# Output of a DFT surrogate for known or invented materials

Bi3 Co4 Ni8 Sb9 Sr4 Yb2 in Cmmm
functional: ML-r2SCAN+rVV10
ρλ along the worst axis: 59 ×10⁻¹⁶ Ω m²